Estimates, from a fitted model

Table. ML-estimated melting point [K].
Cs2SeBr6 (cesium hexabromoselenate), 899
TiMo7, 2500
La4Ni(SbS5)2, 1436
Cs-Ga compound Cs3Ga20, 651
Zn-Cd compound ZnCd, 591
F (fluorine), 78.0
IF3 (iodine trifluoride), 355
Fe11B3C3, 1612
SiH3Cl (monochlorosilane), 206
In17Li33Ni50, 1115
K3TbF6 (potassium terbium fluoride), 1297
Ti-Au compound TiAu3, 1559
Zr-Pb compound ZrPb3, 1099
Cs3ErBr6 (cesium erbium bromide), 1076
Rb2CCl6, 588
Lu-Fe compound LuFe [Pnma], 1466
SrPb2F6 (strontium lead fluoride), 1185
Nb6C31 (niobium carbide), 2317
Hf-Cu compound HfCu, 1423
Ho2Te9Ga6S3, 1152
Pb4SI6 [C2/m], 738
In5P3 (indium phosphide), 873
CaNa2Cu(PO4)2, 1291
Cs3As2I9, 810